Machine-learning estimates, not calculations

Calculations on a hexagonal C(0001)/hexagonal MnTe(10-12) junction with ML-r2SCAN+rVV10 (remark: this method failed a lab check: work of separation) yield a work of separation of 0.29 J/m².
With ML-r2SCAN+rVV10, we obtain for a cubic LaPd3(110)/tetragonal BaSe3(100) junction (remark: this method failed a lab check: work of separation) a work of separation of 2.01 J/m².
With ML-r2SCAN+rVV10, we obtain for a cubic RbCl(100)/cubic C(100) junction a work of separation of 0.33 J/m².
With ML-r2SCAN+rVV10, we obtain for Fd-3m Pd13Te3(100) on Pnnm NiSb2(101) a work of separation of 2.34 J/m².